Predictions of a model fitted to DFT for known or invented materials

Crystal  Symmetry  Theory  Spin-splitting energy ΔE (CB) [meV]
trigonal La6Ge3S14  P3, #143  ML-r²SCAN + spin-orbit coupling  0.4
O16B10CdN6S2  P-1  ML-r²SCAN + spin-orbit coupling  0.0
tetragonal Na2Li2PoSe4  I-42m, #121  ML-r²SCAN + spin-orbit coupling  65.2
tetragonal Tl2SrTiO4  I-42m, #121  ML-r²SCAN + spin-orbit coupling  14.5
monoclinic BaCaZnAs2  P21, #4  ML-r²SCAN + spin-orbit coupling  0.0
NiGeF6  R-3  ML-r²SCAN + spin-orbit coupling  0.0
Be16H12V2O5  P-1  ML-r²SCAN + spin-orbit coupling  0.0
monoclinic Li3Bi2InS6  C2/m, #12  ML-r²SCAN + spin-orbit coupling  0.0
triclinic SrYGa3O7  P1, #1  ML-r²SCAN + spin-orbit coupling  0.0
rhombohedral SnPTe3  R-3, #148  ML-r²SCAN + spin-orbit coupling  0.0
monoclinic CaGeTe3  P21/c, #14  ML-r²SCAN + spin-orbit coupling  0.0
monoclinic NaScGeBr6  C2/c, #15  ML-r²SCAN + spin-orbit coupling  0.0
triclinic C23H40Hf2O5  P1, #1  ML-r²SCAN + spin-orbit coupling  2.2
tetragonal Th2N2Te  P42/nmc, #137  ML-r²SCAN + spin-orbit coupling  0.0
tetragonal Tl4InBr5  I4, #79  ML-r²SCAN + spin-orbit coupling  40.0
trigonal NaAgSnF6  P-31c, #163  ML-r²SCAN + spin-orbit coupling  0.0